Compound; Symmetry; Theory; Average electron effective mass [m_0]
CsPu2TlBr2Cl12F2; Pc; ML-r2SCAN+U+rVV10; 22.4
K3NbS4; Pnma; ML-DFT (r2SCAN); 2.67